Surrogate-model predictions

1. AlAs, Si interstitial migration, q = +4: surrogate r2SCAN migration barrier 1.92 eV
2. ZnSe, Fe interstitial migration, q = +1: ML-estimated r2SCAN migration barrier 0.37 eV
3. Pt [Fm-3m], H migration by the interstitial mechanism, fcc: ML-r2SCAN migration barrier 0.53 eV
4. cubic In2O3 [Ia-3, cubic], Sr interstitial migration, bixbyite, q = +2: estimated HSE06 migration barrier 1.62 eV
5. GaN [P63mc], Cd migration by the vacancy mechanism, wurtzite, on Ga's site, paired with a vacancy of Ga, charge -3: estimated HSE06 migration barrier 2.22 eV
6. cubic C [Fd-3m, cubic], migration of the Cl_C–V_C pair, diamond-cubic, q = +1: surrogate HSE06 migration barrier 7.09 eV
7. cubic SiC [F-43m, cubic], migration of the Cl_C–V_C pair, 3C, q = -1: estimated r2SCAN migration barrier 3.99 eV
8. Rh, migration of the Cr_Rh–V_Rh pair: ML-estimated r2SCAN migration barrier 1.68 eV
9. InP, C interstitial migration, q = +4: ML-estimated HSE06 migration barrier 1.78 eV
10. cubic CoSi2 [Fm-3m, cubic], migration of the Zn_Si–V_Si pair, fluorite-type: ML-predicted r2SCAN migration barrier 1.87 eV
11. cubic ordered Si0.5Ge0.5 [F-43m, cubic], Co interstitial migration, ordered zinc-blende, q = -1: surrogate r2SCAN migration barrier 0.55 eV
12. tetragonal SrTiO3 [I4/mcm, tetragonal], migration of the F_O–V_O pair, tetragonal, q = +1: estimated HSE06 migration barrier 1.88 eV